Surrogate-model predictions

baddeleyite (ZrO2), Ta-Mo pair (TaZr–MoZr) / ML-HSE06 / complex binding energy (n-type limit, EF = Ec, energy cost of separating the pair): 0.14 eV
theta-Al2O3 (space group C2/m), Sr on Al's site next to interstitial H / ML-predicted HSE06 (remark: shallow levels aren't counted) / trap level Et − Ev (0/2-): 5.02 eV
diamond-cubic Si (space group #227), diffusion of Si-site Ba via Si vacancies, doubly negative / estimated r²SCAN / migration barrier: 2.52 eV
polar orthorhombic HfO2 (space group #29), interstitial vanadium complexed with an O vacancy defect / estimated HSE06 (remark: shallow levels aren't counted) / trap level Et − Ev (+/0): 4.3 eV
rutile SnO2 (space group #136), Si-Ga pair (SiSn–GaSn) / ML-estimated HSE06 (remark: shallow levels aren't counted) / trap level Et − Ev (+/0): 0.53 eV
β-Ga2O3, Zn-Re pair (ZnGa–ReGa) / ML-estimated HSE06 / complex binding energy (Re_{Ga}⁰ + Zn_{Ga}⁻ -> (Re_{Ga}-Zn_{Ga})⁻, energy cost of separating the pair): 0.1 eV
C (space group Fd-3m), Mo on C's site next to interstitial C / ML-estimated HSE06 (remark: shallow levels aren't counted) / trap level Et − Ev (2+/+): 0.49 eV
3C-SiC, vacancy-Ge pair (VC–GeSi) / ML-predicted HSE06 / complex binding energy (Ge_{Si}⁰ + Vac_{C}²⁺ -> (Ge_{Si}-Vac_{C})²⁺, energy cost of separating the pair): 0.43 eV
α-quartz GeO2 (space group P3121), vacancy of Ge next to interstitial vanadium (V, which isn't a vacancy) / ML-estimated HSE06 (remark: shallow levels aren't counted) / trap level Et − Ev (0/-): 3.6 eV
hafnon (HfSiO4), H-Mg pair (H_{i}–Mg_{Hf}) / ML-estimated HSE06 / complex binding energy (Mg_{Hf}²⁻ + H_{i}⁺ -> (Mg_{Hf}-H_{i})⁻, energy cost of separating the pair): 1.49 eV
cuprite Cu2O (space group #224), Bi hopping between interstitial positions, singly positive / ML-predicted r²SCAN / migration barrier: 0.54 eV
wurtzite GaN, Fe-Ge pair (Fe_{i}–Ge_{Ga}) / ML-estimated HSE06 / complex binding energy (Ge_{Ga}⁺ + Fe_{i}²⁺ -> (Ge_{Ga}-Fe_{i})³⁺, energy cost of separating the pair): -1.07 eV
rutile TiO2 (space group P42/mnm), B on Ti's site next to Ge on Ti's site / ML-HSE06 (remark: shallow levels aren't counted) / trap level Et − Ev (+/0): 0.46 eV
HfZrO4 (space group Pc), Al on Zr's site next to Zn on Hf's site, an ordered alloy / ML-estimated HSE06 (remark: shallow levels aren't counted) / trap level Et − Ev (0/-): 0.99 eV
h-BN, O-Nb pair (O_{i}–Nb_{B}) / ML-predicted HSE06 / complex binding energy (EF = Ev + Eg/2, energy cost of separating the pair): 3.19 eV
bixbyite In2O3 (space group #206), Co hopping between interstitial positions, singly positive / ML-estimated r²SCAN / migration barrier: 0.87 eV
zinc-blende GaAs, Na-vacancy pair (Na_{i}–Vac_{Ga}) / ML-predicted HSE06 (remark: shallow levels aren't counted) / trap level Et − Ev (-/2-): 0.15 eV